ML-r2SCAN+rVV10 predicts that a-Sc0.19Se0.81 (remark: a learned potential made the glass) has a Young's modulus of 20.9 GPa.

ML-PBEsol + SOC gives Ca3Y4In4 (space group I-43m) a room-temperature resistivity of 147 μΩ·cm.